Values estimated by a neural network for known or invented materials (not first-principles results).

With ML-r2SCAN with HSE06's shift, we obtain for a-Sb57Te31S12 (at.%) (remark: a learned potential made the glass; this method failed a lab check) a predicted optical band gap Eg from the Tauc plot of 0.4 eV.
With ML-r2SCAN with HSE06's shift, we obtain for amorphous Co62Ta38 oxide (remark: a learned potential made the glass; this method failed a lab check) a predicted optical band gap Eg from the Tauc plot of 4.2 eV.